A fitted model's guesses for materials that may not exist (not calculations).

tetragonal lanthanum yttrium copper carbide (LaY₁₆CuC₁₂) (P4/mmm)
functional: ML-r2SCAN meta-GGA
room-temperature resistivity: 118 uOhm cm

orthorhombic InCoFe₄ intermetallic (Cmmm)
functional: ML-DFT (PBEsol)
room-temperature resistivity: 10.4 uOhm cm